an ML model of the study of adsorption in HSE06+D4 (starting from r2SCAN's structures) gives the (0 0 1) surface plane of La35Al2Cd7Si14Ge (space group #140) an adsorption energy of N by HSE06+D4 of -2.51 eV.
ML-RPBE predicts that the (1 1 0) surface plane of Pd5Te2 (space group #12) has an adsorption energy of OH by RPBE of 1.11 eV.
an ML model of the study of adsorption in HSE06+D4 (starting from r2SCAN's structures) gives the (1 1 0) surface plane of FeSi16C15 (space group #8) an adsorption energy of H by HSE06+D4 of -1.25 eV.
an ML model of the study of adsorption in HSE06+D4 (starting from r2SCAN's structures) predicts that the (110) surface of Hf2MnIr (space group Fm-3m) has an adsorption energy of H by HSE06+D4 of -1.38 eV.
ML-BEEF-vdW, on RPBE's structures predicts that the (10-17) surface plane of YNb4Cd2N2 (space group #166) has an adsorption energy of O by BEEF-vdW of -2.62 eV.
ML-RPBE predicts that the (1 0 0) surface plane of As4SbTe3 (space group #139) has an adsorption energy of N by RPBE of 1.41 eV.
ML-r2SCAN gives the (1 0 -1) surface plane of Co5Ni (space group #12) an adsorption energy of H by r2SCAN of -0.57 eV.
an ML model of the study of adsorption in HSE06 (starting from r2SCAN's structures) gives the (1 0 1) surface plane of Mg8Ge (space group #139) an adsorption energy of CO by HSE06 of -0.63 eV.
an ML model of the study of adsorption in HSE06+D4 (starting from r2SCAN's structures) predicts that the (0001) surface plane of Ag3Zr3S8 (space group #166) has an adsorption energy of O by HSE06+D4 of 2.10 eV.
ML-RPBE gives the (010) surface of RePd3 (space group C2/m) an adsorption energy of OH by RPBE of 0.00 eV.
ML-RPBE predicts that the (1 2 0) surface plane of Cu2GeO5 (space group #11) has an adsorption energy of OH by RPBE of 1.45 eV.
ML-RPBE gives the (0 0 1) surface plane of Er4GeS2 (space group #63) an adsorption energy of OH by RPBE of -2.64 eV.